Machine-learning estimates, not calculations

Task: estimate the estimated HSE06 result for one C atom in place of a host O atom with a single Cu interstitial as its nearest neighbour in bixbyite Y2O3 (remark: shallow levels aren't counted).
Answer: CBM-referenced depth of ε(+2/+1) 2.93 eV

Q: What does ML-estimated HSE06 give for the nearest-neighbour pair of Mo at a site normally held by Hf and the Cr interstitial in monoclinic HfO2 (remark: shallow levels aren't counted)?
A: The 0/-1 level below the conduction band minimum is 1.35 eV.

Q: What does ML-predicted HSE06 give for Ge on Al's site next to Mn on Al's site in wurtzite AlN (remark: shallow levels aren't counted)?
A: The +3/+2 charge-state transition energy above the VBM is 0.08 eV.

Q: What does estimated HSE06 give for a nearest-neighbor pair of a Be interstitial and a V_Zn vacancy in zinc-blende ZnS in F-43m?
A: The fixed-charge binding energy (q = 0) is 3.22 eV.

Q: What does ML-predicted HSE06 give for a nearest-neighbor pair of a Be_i interstitial and aluminum in place of one silicon atom in zinc-blende SiGe (an ordered alloy) (remark: shallow levels aren't counted)?
A: The ε(+1/-1) above the valence band maximum is 0.75 eV.

Task: estimate the surrogate r2SCAN result for O(Te) diffusing via V(Te) with charge +2 in ZnTe (zinc-blende).
Answer: long-range migration barrier 1.53 eV

Task: estimate the surrogate HSE06 result for a Cl_C substitution paired with Cl on the C site in 3C-SiC.
Answer: binding energy (attraction positive) for Cl_C(+3) + Cl_C(+3) → Cl_C–Cl_C(+6) -3.25 eV

Task: estimate the surrogate HSE06 result for interstitial Li next to interstitial N in wurtzite GaN.
Answer: stabilization energy of the pair in Li_i(+1) + N_i(+1) → Li_i–N_i(+2) -0.36 eV